ML-HSE06 gives As4SiSr3 (space group Pnma, No. 62) an estimated band gap of 1.46 eV. ML-r2SCAN predicts that SrCaGa4Pd2 (space group Cmcm) has a formation energy of -0.66 eV/atom.